- cesium hafnium iodide CsHf₂I₉ (space group P2/c): ML-r²SCAN+rVV10 electron band mass 2.33 m₀
- rhodium niobium oxide RhNbO₄ (space group P1̄): ML-r²SCAN electron band mass 1.52 m₀
- lanthanum tungsten oxide La₆W₇O₃₀ (space group R3̄): ML-r²SCAN+U electron band mass 8.2 m₀
- Mg7SnN6 (space group Pbcn): ML-r²SCAN electron band mass 0.221 m₀
- NbFe2PI2O15 (space group C2): ML-r²SCAN electron band mass 3.3 m₀
- Pb₄Al₄GeS₁₂ (space group P4̄2₁c): ML-r²SCAN electron band mass 1.41 m₀
- potassium gadolinium molybdate (KGdMo₂O₈) (space group Pbcn): ML-HSE06 with spin-orbit coupling where it matters, over all directions electron band mass 3.1 m₀
- thallium osmium bromide Tl₂OsBr₆ (space group I4/mmm): ML-r²SCAN+rVV10 electron band mass 3.7 m₀